Values estimated by a neural network for possibly hypothetical materials (not simulated directly)

Calculations on ordered In0.5Al2.5Co2 (0001) (space group P-3m1) with ML-RPBE yield a DFT-RPBE adsorption energy E_ads of H of 0.07 eV.
With ML-r²SCAN+rVV10, we obtain for amorphous ZnO-SnO2-ZrO2 (30 mol% SnO2 and 13 mol% ZrO2, balance ZnO) (remark: a learned potential made the glass) a modulus of elasticity of 113 GPa.
Calculations on WRu5 (space group Cmmm) with ML-r²SCAN yield a ΔE_f of 0.02 eV per atom.
With ML-r²SCAN, we obtain for a Pt3Ag/HfO2 stack (remark: a learned potential made the glass) a work per unit area to separate the interface without relaxation of 1.28 J/m2.
Calculations on Ba3Nd4O9 (space group P2_1) with ML-r²SCAN yield a shear elastic modulus of 41.1 GPa.
Calculations on Mo3Sb5Te2 (space group I4/mmm) with ML-r²SCAN+rVV10 yield a shear elastic modulus of 81 GPa.
Calculations on 1L SnO contacted by Ni(100) with ML-r²SCAN+rVV10 yield an energy per unit area to separate the interface into unrelaxed slabs of 2.00 J/m2.
With ML-r²SCAN, we obtain for Mg2MnNi2Ga (space group C2) a ΔE_f of -0.25 eV per atom.
With ML-r²SCAN+rVV10, we obtain for the Ni2B(101)/GaPO4(10-12) interface, lattice match 2 (remark: this method failed a lab check) a work of interfacial separation of 1.78 J/m2.
Calculations on a Na-site vacancy (V_Na) in Na2HfAl2Se2S4 (space group C2/c) with ML-r²SCAN with HSE06 band edges (remark: further charges may be stable) yield an E(0/-1) - E_VBM of 0.40 eV.
With ML-r²SCAN+rVV10, we obtain for the BaO2H2(10-1)/RuTe2(110) interface (remark: this method failed a lab check) a work of interfacial separation of 0.63 J/m2.
With ML-r²SCAN+rVV10, we obtain for amorphous B57H28W15 (2.311 g/cm3) (remark: a learned potential made the glass) an energy of formation of 0.16 eV per atom.
Calculations on monolayer ZrS3 on Cu(110) with ML-r²SCAN+rVV10 yield an energy per unit area to separate the interface into unrelaxed slabs of 1.98 J/m2.
With ML-RPBE, we obtain for Rh5NiS8 (101) (space group P2/m) a ΔE_ads(OH) at the RPBE level of 0.58 eV.
Calculations on the (0001) surface of AuCrCo6 (space group P-6m2) with ML-RPBE yield a ΔE_ads(OH) at the RPBE level of -0.30 eV.
With ML-r²SCAN, we obtain for KAgHg (space group Pnma) an estimated E_g of 0.00 eV.
With ML-r²SCAN+U and HSE06, we obtain for Ba3Fe2SeO9 (space group P-6) a high-frequency dielectric constant of 4.32.
Calculations on Br replacing Te (Br_Te) in magnesium telluride (MgTe) (space group P4_2/m) with ML-HSE (remark: further charges may be stable) yield an E(+1/0) - E_VBM of 2.96 eV.
With ML-HSE, we obtain for Sb replacing Ge (Sb_Ge) in germanium disulfide (GeS2) (space group Fdd2) (remark: further charges may be stable) an E(0/-1) - E_VBM of 2.09 eV.
With ML-r²SCAN, we obtain for V2RhC (space group R3m) an electrical resistivity at 300 K of 26.5 μΩ-cm.
With ML-HSE06 with spin–orbit coupling, we obtain for the AlxGa1−xN (x = 0.1875)/MgxZn1−xO (x = 0.3125) heterojunction on a (0001) ZnO substrate (remark: this method failed a lab check) a conduction band offset E_c(Mg0.3125Zn0.6875O) − E_c(Al0.1875Ga0.8125N) of -0.11 eV.
With ML-r²SCAN, we obtain for Y4Al7Co2 (space group P6_3/mmc) an average linear thermal expansion coefficient at 300 K of 11.0 ppm/K.
Calculations on S vacancy migration in CuSeS3 (space group P2_1) (path: the easiest) with ML-r²SCAN+rVV10 on a learned potential's paths yield a migration energy of 0.73 eV.
Calculations on Pt(001)/CaF2(111) with ML-r²SCAN+rVV10 with HSE06 band edges yield a Schottky barrier to the conduction band of 4.92 eV.
Calculations on Sr(001)/Pd2Si(11−21) with ML-r²SCAN+rVV10 (remark: this method failed a lab check) yield a work of separation (WoS) of 2.05 J/m2.
Calculations on Al(001) on ZrO2(101) (tetragonal zirconia structure) with ML-r²SCAN+rVV10 (remark: this method failed a lab check) yield a work of separation (WoS) of 1.06 J/m2.
With ML-r²SCAN, we obtain for a neutral Rh-site vacancy (V_Rh) in ZrRhIrCu (space group Pmmm) (μ_Rh at the Rh-rich limit) an energy of formation of 2.06 eV.
Calculations on 1L GaS contacted by IrTe2 with ML-r²SCAN+rVV10 with HSE06 band edges (remark: this method failed a lab check) yield a Schottky barrier to the conduction band of 1.30 eV.
Calculations on 1L InSe contacted by In(101) with ML-r²SCAN+rVV10 yield an energy per unit area to separate the interface into unrelaxed slabs of 0.35 J/m2.
Calculations on RhFeAlO4 (space group P4_122) with ML-r²SCAN+U yield an effective mass of electrons of 8.1 mₑ.
With ML-r²SCAN, from the Fermi surface, we obtain for Sc2SiSe (space group Cmcm) an average plasma frequency of 2.98 eV.
With ML-HSE, we obtain for MoSe3 (space group Immm) a ΔE_f of -0.43 eV per atom.